According to ML-r²SCAN+D3, Ga<sub>50</sub>Ge<sub>37</sub>Sb<sub>13</sub> glass (remark: a learned potential made the glass) has an estimated E<sub>g</sub> (without band tails) of 1.4 eV. At the ML-HSE06 level, Te<sub>42</sub>Se<sub>40</sub>Si<sub>14</sub>Sb<sub>4</sub> glass (remark: a learned potential made the glass) shows an estimated E<sub>g</sub> (without band tails) of 1.7 eV. According to ML-r²SCAN+D3, Sb<sub>55</sub>Te<sub>30</sub>Ga<sub>9</sub>Si<sub>6</sub> glass (remark: a learned potential made the glass) has an estimated E<sub>g</sub> (without band tails) of 1.0 eV. According to ML-r2SCAN, amorphous Al75Si25 oxynitride with 36% N (remark: a learned potential made the glass) has an estimated band gap including tail states of 3.2 eV. According to ML-HSE06, Se<sub>61</sub>In<sub>28</sub>As<sub>11</sub> glass (remark: a learned potential made the glass) has an estimated E<sub>g</sub> (without band tails) of 2.1 eV. According to ML-HSE06, Ta<sub>2</sub>O<sub>5</sub>-doped MgO glass (3.1 mol% Ta<sub>2</sub>O<sub>5</sub>) (remark: a learned potential made the glass) has an estimated band gap including tail states of 4.4 eV. According to ML-r²SCAN+D3, amorphous Sb15Si26Te59 (remark: a learned potential made the glass) has an estimated E<sub>g</sub> (without band tails) of 1.3 eV. At the ML-r2SCAN level, SrO/Y<sub>2</sub>O<sub>3</sub>-doped SiO<sub>2</sub> glass (8.2 mol% SrO and 2 mol% Y<sub>2</sub>O<sub>3</sub>) (remark: a learned potential made the glass) shows an estimated band gap including tail states of 4.6 eV.